ML-r²SCAN predicts that Ta3Zn (Pm-3n) (remark: without LO-TO splitting) has an ω_max(Γ) of 213 cm-1.
ML-HSE06 gives the (011̄2) Mn₂TiO₆ surface (P3̄m1, trigonal) (from the bulk band edges) an ionization potential of 8.33 eV.
ML-r2SCAN with hybrid band edges gives amorphous SrSnO3 on Si (remark: a learned potential made the glass; this method failed a lab check) a conduction-edge offset (insulator minus the semiconductor) of -0.19 eV.
ML-r²SCAN gives MnRh₃Ge₆ (Pcc2, orthorhombic) a heat of formation of -0.35 eV/atom.